Estimates from a network trained on simulations for materials that may not exist (not first-principles results):

[ML-r2SCAN] Cd1 Pt1 Tb4 (F-43m, No. 216): bulk modulus B_0 = 64 GPa